# Machine-learning estimates for real and hypothetical materials (not simulated directly)

## NO₃VZr [P2₁]
ML-HSE06 results
static dielectric constant: 26

## CsLaMo₂O₈ [P4/nnc]
ML-r2SCAN results
static dielectric constant: 10